Surrogate-model predictions

4H-SiC (space group P63mc), Cl_C-Cu_Si complex / estimated HSE06 (remark: shallow levels aren't counted) / 0/-1 charge-state transition energy above the VBM 2.25 eV
cubic BN, Mn_i defect next to In substituting for B / ML-HSE06 (remark: shallow levels aren't counted) / location of ε(+1/0) above the valence band edge 4 eV
La2O3 (space group P-3m1), As on interstitial sites, q = +5, hexagonal / ML-predicted r2SCAN / migration barrier 2.07 eV
β-Ga2O3, Al_Ga-N_O pair / ML-estimated HSE06 (remark: shallow levels aren't counted) / ε(+4/+3) − E_V 0.83 eV
Hf0.5Zr0.5O2 in hafnia's polar orthorhombic form, with Hf and Zr in alternate (001) planes, complex of the S_O substitutional defect and an extra O atom between lattice sites at nearest-neighbour separation / ML-predicted HSE06 / pair binding energy (S_O(+4) + O_i(0) → S_O–O_i(+4)) 3 eV
bromellite (BeO), complex of a Cu atom occupying a Be site and a Ni atom occupying a Be site / surrogate HSE06 / binding energy when E_F lies at mid-gap 0.36 eV
In2O3 (space group Ia-3), interstitial Ga diffusion, bixbyite, charge +1 / ML-estimated r2SCAN / kinetic barrier to long-range diffusion 1.09 eV
alpha-Al2O3, one Ga atom in place of a host Al atom immediately neighbouring S substituting for O / ML-estimated HSE06 / binding energy (positive if they attract) (Fermi level at mid-gap) 0.31 eV
monoclinic HfO2 (space group P21/c), Be on the Hf sublattice immediately neighbouring substitutional Y on the Hf site / surrogate HSE06 (remark: shallow levels aren't counted) / thermodynamic 0/-1 level above the valence band 0.98 eV
silicon, Se_Si-Be_i complex / ML-predicted HSE06 (remark: shallow levels aren't counted) / CBM-referenced depth of ε(+1/0) 0.32 eV
C (space group Fd-3m), S_C-Li_i complex / estimated HSE06 / binding energy (positive if they attract) (Fermi level at mid-gap) 0.67 eV
ZnSe, Hf interstitial with charge +1, zinc-blende / ML-estimated HSE06 / hopping barrier for long-range diffusion 1.52 eV
monoclinic ZrO2, Ti_Zr substitutional defect immediately neighbouring the Be_Zr substitutional defect / surrogate HSE06 (remark: shallow levels aren't counted) / (+1/0) level measured from the valence band maximum 0.71 eV
β-Si3N4, Ca_Si substitutional defect and Ga on the Si sublattice side by side / ML-estimated HSE06 (remark: shallow levels aren't counted) / (+1/0) level measured from the valence band maximum 0.28 eV
2H-MoS2 (space group P63/mmc), vacant Mo site directly beside the Y-on-Mo substitution / estimated HSE06 (remark: shallow levels aren't counted) / CBM-referenced depth of ε(-2/-3) 0.47 eV
α-quartz SiO2, C on O's site next to interstitial O / ML-estimated HSE06 / binding energy at E_F = the valence band's top 4.05 eV
germanium, 1NN complex of Bi substituting for Ge with Ag substituting for Ge / ML-predicted HSE06 / E_B (neutral) 1.17 eV
zinc-blende SiGe (space group F-43m), complex of silver replacing a germanium atom and fluorine in place of one germanium atom, an ordered alloy / ML-HSE06 (remark: shallow levels aren't counted) / CBM-referenced depth of ε(+2/+1) 0.94 eV
wurtzite AlN (space group P63mc), interstitial Fe atom with one Si atom in place of a host Al atom as its nearest neighbour / estimated HSE06 (remark: shallow levels aren't counted) / ε(+1/-1) − E_V 5.02 eV
wurtzite GaN, F interstitial with Ga at an interstitial site as its nearest neighbour / surrogate HSE06 / binding energy of the 0 complex 1.11 eV
CaF2 (space group Fm-3m), interstitial Te in charge state +6, fluorite-type / ML-estimated r2SCAN / migration barrier 3.46 eV
cubic AlAs, complex of a vacant arsenic site and an extra, interstitial potassium atom / ML-estimated HSE06 / energy gain upon v_As(-1) + K_i(+1) + e⁻ → v_As–K_i(-1) 1.17 eV
hafnon, HfSiO4, Ga_Hf-V_Hf pair / surrogate HSE06 / binding energy (positive if they attract) (Ga_Hf(-1) + v_Hf(-4) → Ga_Hf–v_Hf(-5)) -1 eV
quartz-type GeO2, nearest-neighbor pair of a nickel interstitial and silicon at a germanium site / ML-predicted HSE06 (remark: shallow levels aren't counted) / CBM-referenced depth of ε(+2/+1) 3.25 eV